Estimates for ideal, clean interfaces

Ni(111) in contact with NaTaO₃(001) (orthorhombic perovskite structure); surrogate r2SCAN+rVV10 (remark: this method failed a lab check: a work of adhesion's change between two substrates); ideal work of separation: 1.24 J/m²
Fm-3m Pt(111) on Pnma Pd3B(110); surrogate r2SCAN+rVV10; ideal work of separation: 3.58 J/m²
monoclinic CuAl(112̄)/CsCl-type YbIn(110); surrogate r2SCAN+rVV10; ideal work of separation: 2.1 J/m²
Ce(001) in contact with NaTaO₃(001) (orthorhombic perovskite structure); surrogate r2SCAN+rVV10 (remark: this method failed a lab check: a work of adhesion's change between two substrates); ideal work of separation: 1.73 J/m²
CuZn(110) in contact with IrO₂(110) (rutile structure); surrogate r2SCAN+rVV10 (remark: this method has passed no lab check, and failed one on pairs that react); ideal work of separation: 2.47 J/m²
rhombohedral TlBiS₂(101̄1)/rhombohedral RbLaS₂(101̄1); surrogate r2SCAN+rVV10; ideal work of separation: 0.83 J/m²
rhombohedral Bi(011̄2)/cubic Fe₄N(111); surrogate r2SCAN+rVV10; ideal work of separation: 2.57 J/m²
Fm-3m LiF(100) on F-43m TaRuSb(110); surrogate r2SCAN+rVV10; ideal work of separation: 0.52 J/m²